Task: estimate the ML-r2SCAN+rVV10 with HSE06 band edges result for the interface between Ta(110) and YVO4(100).
Answer: barrier height ΦBn 0.35 eV

Q: What does ML-DFT (r2SCAN) give for a film of Pt3Co on a-ZrO2 (remark: a learned potential made the glass; this method failed a lab check)?
A: The eWF is 5.01 eV.

Q: What does ML-DFT (r2SCAN) give for Ba3LaCu7Si4Ru in Ima2?
A: The predicted band gap is 0.00 eV.

Task: estimate the ML-r2SCAN with HSE06 band edges result for F on O's site in Bi2Mo3O12 in C2/c (remark: further charges may be stable).
Answer: charge-state transition level (0/+) referenced to the VBM 2.89 eV

Q: What does ML-r2SCAN+rVV10 give for amorphous As47P17Te36 (remark: a learned potential made the glass)?
A: The mass density (ρ) is 4.96 g/cm^3.

Task: estimate the ML-r2SCAN+rVV10 result for monolayer ZrS3 supported on Ru(0001).
Answer: rigid work of separation 2.99 J m-2

Q: What does ML-r2SCAN+rVV10 give for B2PH15C10S2 in R-3c?
A: The heat of formation is -0.09 eV per atom.

Task: estimate the ML-DFT (r2SCAN) result for a neutral indium monovacancy in Cu3In in R-3 (In-rich).
Answer: defect formation energy 1.18 eV

Q: What does ML-r2SCANh give for RaLaGaTiO6 in F-43m (remark: without LO-TO splitting)?
A: The highest optical phonon frequency at Γ is 763 1/cm.

Task: estimate the ML-hybrid DFT (HSE06) result for Hf2TiO6 in P21/c.
Answer: high-frequency dielectric constant 4.68

Q: What does ML-r2SCAN+rVV10 give for Al3Sc(111) on Si-ended V3Si(111) (A15 structure) (remark: this method failed a lab check)?
A: The reversible work per unit area to separate the interface into two free surfaces is 2.97 J m-2.

Q: What does ML-hybrid DFT (HSE06) give for KRbBr2N2O3 in P-1?
A: The predicted band gap is 3.57 eV.